MnPdF6 (Fm-3m), (211) surface, from the bulk band edges / ML-r2SCAN+U / VBM depth below vacuum: 7.86 eV
Sb2O3 (Pnma), calculated at 300 K / ML-r2SCAN+rVV10 / monoisotopic lattice thermal conductivity: 2.05 W m-1 K-1
trigonal MgCl2 (0001)/hexagonal Zr2N2S (0001) interface / ML-r2SCAN+rVV10 with HSE06 band edges / Ev(MgCl2) - Ev(Zr2N2S): -3.47 eV
(110)-oriented NaHg2InS4 surface (Pmn21) / ML-DFT (r2SCAN) / VBM depth below vacuum: 5.94 eV
TiO2 (Pbca), oxygen vacancy diffusion, ion charge: -2, path: the easiest / ML-HSE06 on a learned potential's paths / activation barrier for hopping: 1.02 eV
Pd6Pt5Rh (Immm) / ML-DFT (r2SCAN) / plasma energy ħω_p: 5.79 eV
cation-ordered wurtzite Zn3WN4, Mn_Zn / ML-hybrid DFT (HSE06) (remark: further charges may be stable) / donor level (+/0) above Ev: 0.61 eV
(110)-oriented ordered BeSe0.5Te0.5 surface (I-42d) / ML-DFT (r2SCAN) / VBM depth below vacuum: 5.84 eV
(11-20)-oriented Cr2WSe5 surface (P-3) / ML-RPBE / ΔE_H (RPBE): -0.07 eV
Li2Mg3Cl8 (C2/m) / ML-r2SCAN+U+rVV10 (remark: without LO-TO splitting) / highest optical phonon frequency at Γ: 378 cm^-1
Ba3Ru2P4 (C2/m) / ML-DFT (r2SCAN) (remark: without LO-TO splitting) / highest optical phonon frequency at Γ: 389 cm^-1
CeSi (Pma2) / ML-DFT (r2SCAN) / intrinsic resistivity at 300 K: 82 μΩ-cm
La4Pt3Zn (Pmm2), (110) surface / ML-DFT (r2SCAN) / surface energy σ: 0.90 J/m2
orthorhombic Sc2Se3 (001) with a tetragonal BaTe3 (100) overlayer / ML-r2SCAN+rVV10 (remark: this method failed a lab check) / work of separation per unit area: 0.44 J/m2
ordered NaLiCaMgAs0.25P1.75 (R3m) / ML-hybrid DFT (HSE06) / estimated VBM–CBM gap: 1.95 eV
(11-23)-oriented RbBaI3 surface (R-3) / ML-DFT (r2SCAN) / surface energy σ: 0.12 J/m2
bilayer HfNBr (space group 59) / ML-r2SCAN+rVV10 (remark: this method failed a lab check) / separation energy per unit area: 0.254 J/m2
amorphous AlSiTaYON (15.9 at.% Al, 13.3 at.% Si, 4.9 at.% Ta, 3.8 at.% Y, 49.7 at.% O and 12.4 at.% N) / ML-DFT (r2SCAN) (remark: a learned potential made the glass) / formation energy: -2.67 eV atom⁻¹
(10-10)-oriented Ti3NbAl3 surface (P63/m) / an ML model of the study of adsorption in HSE06 (starting from r2SCAN's structures) / HSE06-calculated oxygen adsorption energy ΔE_O: -3.09 eV
Y in Ag at 550 K / ML-DFT (r2SCAN) / intergranular segregation free energy: -0.42 eV
Ag2BeSnSe4 (I-4) / ML-DFT (r2SCAN) / average LTC at 300 K excluding isotope scattering, from r2SCAN Boltzmann transport calculations: 0.77 W m-1 K-1
bilayer CoNiTe4 / ML-r2SCAN+rVV10 (remark: this method failed a lab check) / separation energy per unit area: 0.713 J/m2
Ni3Si/GaSb (110) contact / ML-r2SCAN with HSE06 band edges (remark: this method failed a lab check) / Schottky barrier Φn: 0.29 eV
amorphous aluminum silicon phosphorus oxide (Si/(Al+Si+P) = 0.31, P/(Al+Si+P) = 0.11) / ML-r2SCAN+rVV10 (remark: a learned potential made the glass) / modulus of elasticity in tension: 96 GPa